All results below come from a machine-learned surrogate that estimates what the named method would give; none is a calculation or measurement. Some random noise has been added.

Note on a layer of Sb(0001) on a substrate of anti-CdI2-type Ta2C(01-11) with 8.2e14 atoms/cm² of P sandwiched between them (remark: this method has passed no lab check, and failed one on pairs that react): relaxed work of separation (impurity left on the energetically preferred surface) with ML-r2SCAN+rVV10 is 0.4 J m-2.
The ML-DFT (r2SCAN) functional places the work of separation (relaxed separated slabs minus the joined interface, per unit area, with the impurity on its preferred side) for Ag(111) on Ca-terminated orthorhombic perovskite-type CaSnO3(010) with B at an areal density of 9.6 nm^-2 where the two meet (remark: not checked against measurements) at about 1.1 J m-2.
For an interface holding 7.8e14 C atoms per square centimetre between Fe(110) and α-MoB-type MoB(112) (remark: this method has passed no lab check, and failed one on pairs that react), the relaxed film-substrate work of separation at the ML-r2SCAN+rVV10 level of theory is 3.5 J m-2.
ML-r2SCAN+rVV10 relaxed work of separation (cost per unit area of detaching the film, with the impurity on the more favourable face) for N-terminated TaN(10-12) (tungsten carbide type) covered first with 3.9 N atoms per square nanometre and then with Cu(111) (remark: this method has passed no lab check, and failed one on pairs that react): about 1.72 J m-2.
The relaxed adhesion energy (work per area to split the interface, minimized over which surface keeps the impurity) obtained with ML-DFT (r2SCAN) for the CuAu(101)/anti-CdI2-type Ta2C(01-11) boundary decorated with N at 0.12 monolayer coverage (remark: not checked against measurements) is about 2.1 J m-2.
Evaluating the relaxed adhesion energy (work per area to split the interface, minimized over which surface keeps the impurity) for the Ir(111)/fluorite-type CeO2(111) interface after the addition of B at a dose of 9.0e14 cm^-2 (remark: not checked against measurements) with ML-DFT (r2SCAN) gives about 3.06 J m-2.
Note that the ML-r2SCAN+rVV10 relaxed work of separation for Cu3Au(111)/rhombohedral trifluoride-type AlF3(10-10) with C at an areal density of 5.0 nm^-2 between film and substrate (remark: this method failed a lab check: a work of adhesion's change between two substrates) is about 0.23 J m-2.
At the ML-r2SCAN+rVV10 level, the relaxed work of separation (impurity left on the energetically preferred surface) for the Au(001)/HfO2(-111) (baddeleyite type) boundary decorated with B at a dose of 8.0e14 cm^-2 (remark: this method failed a lab check: a work of adhesion's change between two substrates) is 1.3 J m-2.
The interfacial work of separation (both surfaces relaxed, impurity retained by the one that binds it more strongly) obtained with ML-DFT (r2SCAN) for Cu(111) deposited over H at a dose of 1.3e15 cm^-2 on In2O3(01-12) (corundum type) (remark: not checked against measurements) is 0.9 J m-2.
Next is a film of Rh(001) on monazite-type LaPO4(010) with 8.1e14 atoms/cm² of F at the interface (remark: not checked against measurements), where ML-DFT (r2SCAN) puts the separation energy per unit area (after relaxation, impurity kept on the side that minimizes the energy) at about 0.6 J m-2.
